At the ML-r2SCAN+rVV10 level, LaGaO3(120) (orthorhombic perovskite type) with a Bi(0001) overlayer (remark: this method failed a lab check) shows a W_ad (capped at 2γ_metal) of 0.386 J/m2. At the ML-r2SCAN+rVV10 level, NaCl(110) (rock salt type) with a Ni(001) overlayer (remark: this method failed a lab check) shows a W_ad (capped at 2γ_metal) of 0.74 J/m2.